Approximate values: calculated results with some random noise added.

Approximate HSE binding energy for neutral pair from neutral constituents (energy cost of separating the pair) for Zn on the Ga site next to Si on the In site (Zn_Ga–Si_In) in CuAu-I ordered InGaAs2 (P-4m2, alloy in an ordered configuration): about 0.87 eV.
With the approximate HSE06+SOC functional, the valence band offset ΔEv (positive if lower in Cd0.75Mg0.25Te) for Hg0.375Cd0.625Te/Cd0.75Mg0.25Te on CdTe(001) works out to 0.23 eV.
The approximate r²SCAN+rVV10 with HSE06 band edges data give the valence band offset ΔEv (positive if lower in PtTeSe) for PtTeSe/phosphorene bilayer (remark: this method failed a lab check: barrier for holes) as about 0.18 eV.
The table lists the approximate HSE binding energy for neutral pair from neutral constituents (energy cost of separating the pair) for Sc on Ti's site next to a vacancy of Sr in tetragonal SrTiO3 (I4/mcm) (remark: sensitive to the host's soft mode; the perfect host can distort, which the reference lacks; the host may rearrange around Sc_Ti–v_Sr(0); the host may rearrange around v_Sr(0)) as about 1.16 eV.
Within the approximate r²SCAN approximation, the (3+/1+) defect level above the top of the valence band for a vacancy of O next to interstitial H in hexagonal La2O3 (P-3m1) (remark: the atom fills the vacancy) takes the value about 1.6 eV.
The predicted shift in band alignment of AlN with respect to GaN for interfacial Fe occupying Al or Ga lattice sites in the AlN/GaN(0001) heterostructure (2.85 × 10¹⁴ atoms per square centimeter), using approximate r²SCAN, is about -0.1 eV.
What does approximate r²SCAN+rVV10 with HSE06 band edges give for the conduction band offset ΔEc (positive if lower in PbBi2Te4) of WSe2/PbBi2Te4 bilayer? about 1.37 eV.
Our approximate HSE estimate of the (0/1-) defect level below the bottom of the conduction band for interstitial F next to interstitial F (F_i–F_i) in fluorite CaF2 is 7.2 eV.
Next is a Si antisite on the N site next to C on the N site (Si_N–C_N) in β-Si3N4, where approximate PBE0 puts the binding energy for (C_N-Si_N)^0 from C_N^1- + Si_N^1+ (energy cost of separating the pair) at 2.00 eV.
With the approximate HSE06+SOC functional, the conduction band offset ΔEc (positive if lower in Hg0.125Zn0.8125Cd0.0625S0.4375Te0.5625) for the junction between Hg0.125Zn0.8125Cd0.0625S0.4375Te0.5625 and Zn0.375Cd0.625S0.4375Se0.375Te0.1875 on InP(001) works out to -0.17 eV.
For a N vacancy next to C on the B site (V_N–C_B) in hexagonal BN (remark: C_B–v_N can rearrange into a lower defect), the approximate HSE binding energy for neutral pair from neutral constituents (energy cost of separating the pair) is 2.28 eV.
The energy of vacancy formation that approximate r²SCAN assigns to Al migration by the vacancy mechanism in Mo (Im-3m, bcc, on Mo's site, paired with a vacancy of Mo) is about 3.34 eV.
